| formula | space group | system | functional | remark | result |
|---|---|---|---|---|---|
| Ti3Ag4Sn4 | Immm, orthorhombic | (121) slab | ML-DFT (r2SCAN) | - | E_vac − E_F 4.37 eV |
| amorphous Fe70B12P11Co7 | - | - | ML-DFT (r2SCAN) | a learned potential made the glass | formation energy -0.05 eV per atom |